Neural-network predictions for real and hypothetical materials (not first-principles results).

crystal  space group  case  functional  remark  transition level above valence band (0/-1) [eV]
indium gallium nitride InGa7N8  Cm  N-site C  ML-HSE06  further charges may be stable  0.73
La2 O6 S1  C2/c  O-site Cl  ML-r²SCAN with HSE06 band edges  further charges may be stable  5.81
half-Heusler ZrRhSb  -  Sb-site Mn  ML-r²SCAN with HSE06 band edges  further charges may be stable  0.32
Mg2GeSe4  Pnma  Sb on Ge's site  ML-DD-RSH-CAM  further charges may be stable  2.20
strontium bismuth tantalum oxide SrBi2Ta2O9  Cmc2_1  Ta-site Cr  ML-HSE06  further charges may be stable  1.18
O5 P1 Ru1  C2/c  P-site vacancy  ML-r²SCAN with HSE06 band edges  further charges may be stable  1.07
yttrium tantalum oxide YTaO4  C2/c  Ta-site W  ML-HSE06  further charges may be stable  4.57
F5 Na1 Te1  Pbcm  F-site vacancy  ML-DD-RSH-CAM  further charges may be stable  7.23